So the ML-estimated atomic volume Ω of RbNa₉Ge₂Te₂Se₇ is 27.8 Å³/atom.
So the ML-estimated formation enthalpy of NdNbSBr₆ is -1.60 eV atom⁻¹.
So the ML-estimated a-axis lattice constant of Na₇MnGa₄ [P-43n] is 0.879 nm.
So the ML-estimated elastic constant C33 of RbNiI3 is 43 GPa.
So the ML-estimated bulk modulus of Tb₃Sn₃HO₁₁ is 163 gigapascals.
So the ML-estimated characteristic Debye temperature of Ba₂LiFe₃O₆ is 328 K.
So the ML-estimated highest phonon frequency of Sr4.5Ba2.5Co6O18 is 633 cm-1.
So the ML-estimated band gap of Ba₃Sn₂B₈S₁₇ is 3.0 eV.